Properties predicted by machine learning for possibly hypothetical materials (not simulated directly)

According to ML-DFT-PBEsol, ScHfGaGe$_3$ [#38] has a bulk modulus of 105 GPa.

At the ML-DFT-PBEsol level, rubidium fluoride [#225] shows a shear modulus of 12.8 GPa.